## β-Al$_{0.75}$Ga$_{1.25}$O$_{3}$/β-Al$_{0.25}$In$_{0.5}$Ga$_{1.25}$O$_{3}$ interface on a (010) β-Al$_{1.5}$Ga$_{0.5}$O$_{3}$ substrate
an ML model of a dielectric-dependent hybrid+SOC results
remark: this method failed a lab check
valence band offset ΔE$_{v}$ (positive if lower in β-Al$_{0.25}$In$_{0.5}$Ga$_{1.25}$O$_{3}$): -0.22 eV

## β-Al0.75In0.25GaO3/β-Al1.25Ga0.75O3 on β-Al0.25Ga1.75O3(010)
an ML model of a dielectric-dependent hybrid+SOC results
remark: this method failed a lab check
valence band offset ΔE$_{v}$ (positive if lower in β-Al$_{1.25}$Ga$_{0.75}$O$_{3}$): 0.09 eV

## β-Al0.5Ga1.5O3/β-Al1.25Ga0.75O3 on β-AlGaO3(001)
an ML model of a dielectric-dependent hybrid+SOC results
remark: this method failed a lab check
valence band offset ΔE$_{v}$ (positive if lower in β-Al$_{1.25}$Ga$_{0.75}$O$_{3}$): 0.20 eV

## β-In0.25Ga1.75O3/β-Al1.5In0.5O3 on β-AlIn0.25Ga0.75O3(−201)
an ML model of a dielectric-dependent hybrid+SOC results
remark: this method failed a lab check
valence band offset ΔE$_{v}$ (positive if lower in β-Al$_{1.5}$In$_{0.5}$O$_{3}$): 0.19 eV

## β-Al$_{0.75}$In$_{0.5}$Ga$_{0.75}$O$_{3}$/β-Al$_{0.25}$Ga$_{1.75}$O$_{3}$ interface on a (010) β-Al$_{0.75}$In$_{0.5}$Ga$_{0.75}$O$_{3}$ substrate
an ML model of a dielectric-dependent hybrid+SOC results
remark: this method failed a lab check
valence band offset ΔE$_{v}$ (positive if lower in β-Al$_{0.25}$Ga$_{1.75}$O$_{3}$): -0.05 eV

## SrHf$_{0.5}$Ti$_{0.5}$O$_{3}$/AgNb$_{0.75}$Sb$_{0.25}$O$_{3}$ interface on a (001) SrTiO$_{3}$ substrate
an ML model of a dielectric-dependent hybrid+SOC results
remark: this method failed a lab check
valence band offset ΔE$_{v}$ (positive if lower in AgNb$_{0.75}$Sb$_{0.25}$O$_{3}$): -0.82 eV

## SrHfO3/KNbO3 on PrScO3(001)
an ML model of a dielectric-dependent hybrid+SOC results
remark: this method failed a lab check
valence band offset ΔE$_{v}$ (positive if lower in KNbO$_{3}$): -0.55 eV

## Sr0.5Pb0.5Zr0.75Hf0.25O3/YInO3 on SrTiO3(001)
an ML model of a dielectric-dependent hybrid+SOC results
remark: this method failed a lab check
valence band offset ΔE$_{v}$ (positive if lower in YInO$_{3}$): 0.69 eV

## PbTiO3/La0.5Bi0.5InO3 on SrTiO3(001)
an ML model of a dielectric-dependent hybrid+SOC results
remark: this method failed a lab check
valence band offset ΔE$_{v}$ (positive if lower in La$_{0.5}$Bi$_{0.5}$InO$_{3}$): 0.30 eV

## LaIn0.5Y0.5O3/BiAl0.25Sc0.75O3 on PbZr0.5Hf0.5O3(001)
an ML model of a dielectric-dependent hybrid+SOC results
remark: this method failed a lab check
valence band offset ΔE$_{v}$ (positive if lower in BiAl$_{0.25}$Sc$_{0.75}$O$_{3}$): -0.76 eV

## β-Al$_{0.75}$In$_{0.5}$Ga$_{0.75}$O$_{3}$/β-Sc$_{0.5}$Lu$_{1.5}$O$_{3}$ interface on a (001) β-Al$_{0.75}$Ga$_{1.25}$O$_{3}$ substrate
an ML model of a dielectric-dependent hybrid+SOC results
remark: this method failed a lab check
valence band offset ΔE$_{v}$ (positive if lower in β-Sc$_{0.5}$Lu$_{1.5}$O$_{3}$): -0.65 eV

## Ba0.5Sr0.5Zr0.25Ti0.75O3/Ba0.5Sr0.5Hf0.25Ti0.75O3 on KTaO3(001)
an ML model of a dielectric-dependent hybrid+SOC results
remark: this method failed a lab check
valence band offset ΔE$_{v}$ (positive if lower in Ba$_{0.5}$Sr$_{0.5}$Hf$_{0.25}$Ti$_{0.75}$O$_{3}$): 0.00 eV